Estimates, from a fitted model

# ML-estimated elastic constant C44 [GPa]; ML-estimated bulk modulus [GPa]; ML-estimated hardness [gigapascals]; ML-estimated Debye temperature [K]; ML-estimated thermal conductivity λ [W/(m K)]
Rb<sub>3</sub>Er<sub>2</sub>Cl<sub>9</sub> (No. 194) | 7.4, 18.2, 0.63, 173, 0.94
Zr0.9Sn0.1O2 | 76, 188, 10.7, 557, 4.20
F<sub>2</sub> | 1.66, 4.01, 0.52, 157, 2.33
HfNb<sub>2</sub> | 21.1, 140, 2.91, 185, 17.2
FeCo<sub>10</sub>Mo<sub>2</sub> (No. 139) | 127, 221, 4.28, 479, 19.4
SiRu3 | 129, 278, 8.1, 431, 18.6
MgCoGa<sub>5</sub> | 42.0, 87, 4.02, 345, 35.4
Ti<sub>0.21</sub>V<sub>0.79</sub> | 39.8, 150, 4.05, 340, 15.0
Ta0.82W0.18 | 86, 213, 3.06, 275, 46.0
Gd<sub>0.2</sub>Er<sub>0.8</sub> | 27.0, 43.0, 0.67, 181, 7.9
Dy<sub>2</sub>O<sub>7</sub>Zr<sub>2</sub> | 92, 169, 12.5, 517, 1.94
InCo<sub>2</sub> | 50, 142, 3.77, 295, 16.5
Sr<sub>2</sub>NiGe<sub>2</sub>S<sub>6</sub>O | 21.1, 51, 3.17, 283, 1.24
CdNaF<sub>3</sub> | 17.9, 57, 1.16, 326, 2.27
TiNiSn<sub>4</sub> (No. 180) | 41.4, 95, 3.53, 279, 18.7
Mg<sub>4</sub>ZnFeO<sub>6</sub> | 102, 166, 8.0, 705, 4.90